According to ML-r2SCAN+rVV10, the RuAl(110)/GaN(10−10) interface (remark: this method failed a lab check) has a work of separation of 2.40 J/m².

According to ML-r2SCAN+rVV10, the In(101)/IrO2(101) interface (remark: this method failed a lab check) has a work of separation of 2.13 J/m².

According to ML-r2SCAN+rVV10, Au(001) on AlN(11−20) (wurtzite structure) (remark: this method failed a lab check) has a work of separation of 1.54 J/m².

At the ML-r2SCAN+rVV10 level, Rh(111) on Ta-ended Ta2B(001) (CuAl2 structure) (remark: this method failed a lab check) shows a work of separation of 6.14 J/m².

According to ML-r2SCAN+rVV10, the NiAl(110)/Pt2Si(100) interface (remark: this method failed a lab check) has a work of separation of 3.19 J/m².

At the ML-r2SCAN+rVV10 level, the Os(0001)/Ni2Si(101) interface (remark: this method failed a lab check) shows a work of separation of 4.69 J/m².

According to ML-r2SCAN+rVV10, Sc(0001) on HfSi2(111) (C49 structure) (remark: this method failed a lab check) has a work of separation of 3.31 J/m².

At the ML-r2SCAN+rVV10 level, the Os(0001)/Nb2C(01−11) interface (remark: this method failed a lab check) shows a work of separation of 4.80 J/m².

According to ML-r2SCAN+rVV10, the Pd(001)/RuO2(110) interface (remark: this method failed a lab check) has a work of separation of 2.01 J/m².

According to ML-r2SCAN+rVV10, Ir(111) on Si-ended Mo5Si3(110) (W5Si3 structure) (remark: this method failed a lab check) has a work of separation of 4.34 J/m².

At the ML-r2SCAN+rVV10 level, CuZn(110) on Li-ended LiAlO2(101) (γ-LiAlO2 structure) (remark: this method failed a lab check) shows a work of separation of 0.62 J/m².

At the ML-r2SCAN+rVV10 level, the Sb(0001)/VC(110) interface (remark: this method failed a lab check) shows a work of separation of 1.72 J/m².

At the ML-r2SCAN+rVV10 level, the CoAl(110)/B2O3(01−11) interface (remark: this method failed a lab check) shows a work of separation of 0.34 J/m².

At the ML-r2SCAN+rVV10 level, the Pt(111)/Ti-terminated Ti2GaC(0001) interface (remark: this method failed a lab check) shows a work of separation of 6.15 J/m².

At the ML-r2SCAN+rVV10 level, TiN(001) on Al2O3(0001) (corundum structure) (remark: this method failed a lab check) shows a work of separation of 1.09 J/m².

At the ML-r2SCAN+rVV10 level, the Pd(111)/V-terminated V3Si(001) interface (remark: this method failed a lab check) shows a work of separation of 4.81 J/m².